Estimates for ideal, clean interfaces

When Cu$_{3}$Al (100)/Th (111) is calculated with ML-predicted r2SCAN+rVV10, the work of separation per unit area is 2.81 J/m^2.

When NaErS$_{2}$ (10$\bar{1}$4)/cubic ZnS (110) is calculated with ML-predicted r2SCAN+rVV10, the work of separation per unit area is 0.66 J/m^2.

When PtIn$_{2}$ (110)/Ir$_{2}$Si (001) is calculated with ML-predicted r2SCAN+rVV10, the work of separation per unit area is 2.62 J/m^2.

We ran ML-predicted r2SCAN+rVV10 on P63/mmc WB2(0001) on P42/n Nb3Si(110) and found that its work of separation per unit area is 6.33 J/m^2.

We ran ML-predicted r2SCAN+rVV10 on CaPdF$_{6}$ (11$\bar{2}$0)/Ba$_{3}$V$_{2}$O$_{8}$ (0001) and found that its work of separation per unit area is 0.5 J/m^2.

We ran ML-predicted r2SCAN+rVV10 on BaAg$_{5}$ (11$\bar{2}$1)/YPt$_{2}$ (110) and found that its work of separation per unit area is 2.26 J/m^2.

We ran ML-predicted r2SCAN+rVV10 on Mg (10$\bar{1}$0)/monoclinic BiVO$_{4}$ (010) (remark: this method failed a lab check: work of separation) and found that its work of separation per unit area is 1.52 J/m^2.

We ran ML-predicted r2SCAN+rVV10 on Ca$_{2}$SnO$_{4}$ (010)/Al$_{4}$C$_{3}$ (0001) and found that its work of separation per unit area is 1.99 J/m^2.

We ran ML-predicted r2SCAN+rVV10 on Ti$_{2}$GaN (0001)/BaF$_{2}$ (111) (remark: this method failed a lab check: work of separation) and found that its work of separation per unit area is 1.03 J/m^2.

When CdAs$_{2}$ (100)/InTaO$_{4}$ (010) is calculated with ML-predicted r2SCAN+rVV10, the work of separation per unit area is 0.81 J/m^2.

When Ru$_{7}$B$_{3}$ (0001)/AlP (111)B is calculated with ML-predicted r2SCAN+rVV10 (remark: this method failed a lab check: work of separation), the work of separation per unit area is 3.81 J/m^2.

We ran ML-predicted r2SCAN+rVV10 on Nb$_{5}$Si$_{3}$ (100)/tetragonal MoO$_{2}$ (001) and found that its work of separation per unit area is 3.06 J/m^2.

We ran ML-predicted r2SCAN+rVV10 on TaAs$_{2}$ (10$\bar{1}$)/V$_{3}$Sb (111) and found that its work of separation per unit area is 3.05 J/m^2.

We ran ML-predicted r2SCAN+rVV10 on I-42m V3S(110) on Pnma YF3(010) (remark: this method failed a lab check: work of separation) and found that its work of separation per unit area is 0.69 J/m^2.

We ran ML-predicted r2SCAN+rVV10 on Ag$_{2}$F (01$\bar{1}$1)/RuSe$_{2}$ (100) (remark: this method failed a lab check: work of separation) and found that its work of separation per unit area is 1.04 J/m^2.

We ran ML-predicted r2SCAN+rVV10 on Ti$_{3}$AlN (100)/PrCd (100) and found that its work of separation per unit area is 2.16 J/m^2.

We ran ML-predicted r2SCAN+rVV10 on Pm-3m HoTl(110) on Fd-3m La2Zr2O7(110) (remark: this method failed a lab check: work of separation) and found that its work of separation per unit area is 1.2 J/m^2.

When YH$_{2}$ (111)/ZnF$_{2}$ (100) is calculated with ML-predicted r2SCAN+rVV10 (remark: this method failed a lab check: work of separation), the work of separation per unit area is 1.35 J/m^2.

When YScO$_{3}$ (100)/ZnGeAs$_{2}$ (110) is calculated with ML-predicted r2SCAN+rVV10, the work of separation per unit area is 1.15 J/m^2.

When LaSn$_{3}$ (100)/BaNb$_{4}$O$_{6}$ (001) is calculated with ML-predicted r2SCAN+rVV10, the work of separation per unit area is 1.29 J/m^2.

We ran ML-predicted r2SCAN+rVV10 on YZn (111)/CaCd$_{2}$As$_{2}$ (10$\bar{1}$1) (remark: this method failed a lab check: work of separation) and found that its work of separation per unit area is 1.72 J/m^2.

We ran ML-predicted r2SCAN+rVV10 on SrSn (010)/ScAl$_{3}$ (111) and found that its work of separation per unit area is 1.12 J/m^2.

We ran ML-predicted r2SCAN+rVV10 on ErAs (100)/CaCO$_{3}$ (10$\bar{1}$4) (remark: this method failed a lab check: work of separation) and found that its work of separation per unit area is 0.68 J/m^2.

We ran ML-predicted r2SCAN+rVV10 on Ag (100)/Gd$_{2}$BiO$_{2}$ (103) and found that its work of separation per unit area is 1.19 J/m^2.